## scandium vanadium ruthenium silicide Sc2VRu5Si2 in #127
ML-r²SCAN results
plasmonic quality −ε1/ε2 at 633 nm: 0.00

## BaHfO9Si3 in #188, at 300 K
ML-r²SCAN results
median speed (heat carriers): 2.65 km/s